Neural-network predictions (not simulated directly)

Compound, Space group, System, Functional, Remark, Result
TiTa2C2 (titanium tantalum carbide), Immm, (101) slab, ML-r2SCAN, -, surface energy 2.7 J/m²
Gd, P63/mmc, dilute Ti solute, ML-r2SCAN, -, heat of solution from its element 0.7 eV
TlGa7As8 (thallium gallium arsenide), F-43m, (110) slab, ML-RPBE, -, adsorption energy of C by RPBE 4.2 eV
Fe4ZnTe5, I4/m, (001) surface, ML-r2SCAN+rVV10, -, ionization energy 4.6 eV
CsSr2UO5 (cesium strontium uranium oxide), P6/mcc, -, ML-r2SCAN+U and HSE06, -, static dielectric constant 14
interface of β-AlxIn1−xGaO3 (x = 0.75) with β-(AlxGa1−x)2O3 (x = 0.625) grown on β-AlGaO3(−201), -, -, an ML model of a dielectric-dependent hybrid+SOC, this method failed a lab check, electron barrier from the first layer into the second 0.6 eV
"Si-Ti-O-N glass (cation ratio Si:Ti = 91:9, N/(N+O) = 0.26)", -, -, an ML model of a learned potential, -, density 2.5 g/cm³
TiV2MoO10 (titanium vanadium molybdenum oxide), P4/n, -, an ML model of an optimally tuned hybrid with spin-orbit coupling, -, predicted band gap 3.2 eV
interface of Sn with AlxGa1−xAs (x = 0.8125) grown on Ge(110), -, -, ML-HSE06+SOC, this method failed a lab check, hole barrier from the first layer into the second 1.3 eV
scheelite-type zirconium germanate, -, Cl_O, ML-r2SCAN with HSE06 band edges, further charges may be stable, transition level above valence band (+1/0) 4.9 eV
CaLaInGe (calcium lanthanum indium germanide), Pmmm, -, ML-r2SCAN, -, shear modulus 29 GPa
Cs3Rb3Ti3Ga3C32, C2/m, "Ga and C on each other's sites, charge: 0", ML-r2SCAN, -, energy to exchange two nearby atoms 3.6 eV
Ru(0001)/1L PdSe2, -, -, ML-r2SCAN+rVV10, -, unrelaxed work of separation 3.4 J/m²
ordered Ba3AsS0.5Se0.5, P2_1/c, -, ML-r2SCAN+rVV10, -, formation energy -1.6 eV per atom
Hf6Sc4Ag6Rh3Au3, C2/m, -, ML-r2SCAN, -, predicted band gap 0.0 eV
amorphous Sb21Ge13Si24Al42, -, -, ML-r2SCAN+rVV10, a learned potential made the glass, density 4.4 g/cm³
La2NiSnO6 (lanthanum nickel tin oxide), R-3, "pair of Ni_Sn and Sn_Ni antisite defects, charge: 0", ML-r2SCAN, -, energy to exchange two nearby atoms 1.2 eV
As8H20Br4N2Pb, P2_1/c, -, ML-r2SCAN+rVV10, -, predicted band gap 2.3 eV
sodium niobate, R3m, "Nb diffusing interstitially, ion charge: 2, path: the easiest", ML-HSE06 on a learned potential's paths, -, migration barrier 1.5 eV
fcc silver, -, dilute-limit Co incorporation, ML-r2SCAN, -, heat of solution from its element 1.2 eV
Ca2PtO4 (calcium platinum oxide), P-62m, -, ML-r2SCAN, -, electron effective mass 1.6 electron masses
"P212121 Ag2GeO3(011) on Fd-3m Ge(110), fit 4", -, -, ML-r2SCAN+rVV10 with HSE06 band edges, -, valence offset (film less substrate) -1.4 eV
interface of AgNbO3 with LaAlxY1−xO3 (x = 0.5) grown on PbZr0.25Sn0.75O3(001), -, -, an ML model of a dielectric-dependent hybrid+SOC, this method failed a lab check, hole barrier from the first layer into the second 0.9 eV
2L-FeGa2S4, -, -, ML-r2SCAN+rVV10, this method failed a lab check, work of separation 0.26 J/m²